the Ba3BiSb(110) surface (Pm-3m) was studied in an ML model of the study of adsorption in HSE06 (starting from r²SCAN's structures), where its adsorption energy E_ads of H at the HSE06 level equals 0.16 eV.

Within ML-r2SCAN meta-GGA, the (010) surface of Ti2GaGeC (Cmmm) is found to have a ΔE_OH* (r2SCAN) of -0.49 eV.

Within an ML model of the study of adsorption in HSE06 (starting from r²SCAN's structures), the (110) surface of SZrHg2 (Fm-3m) is found to have an adsorption energy E_ads of H at the HSE06 level of -0.20 eV.

Within ML-RPBE, the Co3Ni3P2S(10-10) surface (P-62m) is found to have an energy of hydrogen adsorption with the revised Perdew–Burke–Ernzerhof (RPBE) functional of -0.39 eV.

The (110) surface of Mg4Ir7P6 (Im-3m) was studied in an ML model of the study of adsorption in HSE06+D4 (starting from r²SCAN's structures), where its energy of adsorption of CO from the D4-corrected HSE06 hybrid functional equals -2.16 eV.

Within ML-r2SCAN meta-GGA, the KRh4In5(103) surface (P4/nmm) is found to have a hydrogen adsorption energy calculated with the r²SCAN functional of -0.59 eV.

The (0001) surface of NbO(PO4) (P-3m1) was studied in an ML model of the study of adsorption in HSE06+D4 (starting from r²SCAN's structures), where its adsorption energy ΔE_O calculated with HSE06+D4 equals 4.06 eV.

Within an ML model of the study of adsorption in HSE06 (starting from r²SCAN's structures), the Pd6Au2Ga(100) surface (P42/mnm) is found to have an adsorption energy E_ads of N at the HSE06 level of 1.29 eV.

Within ML-r2SCAN meta-GGA, the TbSe9Mg3(001) surface (C2/m) is found to have a nitrogen adsorption energy calculated with the r²SCAN functional of 1.49 eV.

the Ni2SnO4(100) surface (Fd-3m) was studied in ML-RPBE, where its energy of nitrogen adsorption with the revised Perdew–Burke–Ernzerhof (RPBE) functional equals 2.08 eV.

the RbErS2(02-21) surface (R-3m) was studied in an ML model of the study of adsorption in HSE06+D4 (starting from r²SCAN+rVV10's structures), where its energy of adsorption of CO from the D4-corrected HSE06 hybrid functional equals -0.56 eV.

Within an ML model of the study of adsorption in HSE06+D4 (starting from r²SCAN's structures), the (116) surface of CaAg4Au4 (I4/mmm) is found to have an adsorption energy ΔE_H calculated with HSE06+D4 of -0.14 eV.

the Y3Ni3Cu(021) surface (Cmcm) was studied in ML-RPBE, where its energy of hydrogen adsorption with the revised Perdew–Burke–Ernzerhof (RPBE) functional equals -0.65 eV.

the GdThPt(001) surface (Pnma) was studied in ML-r2SCAN meta-GGA, where its fluorine adsorption energy calculated with the r²SCAN functional equals -3.07 eV.

Within an ML model of the study of adsorption in HSE06 (starting from r²SCAN's structures), the CaTi2NbIn2(111) surface (P4/mmm) is found to have an energy of adsorption of CO from the Heyd–Scuseria–Ernzerhof (HSE06) functional of -2.79 eV.

Within ML-r2SCAN meta-GGA, the BaAg3Cd2(100) surface (Cmmm) is found to have a sulfur adsorption energy calculated with the r²SCAN functional of -2.09 eV.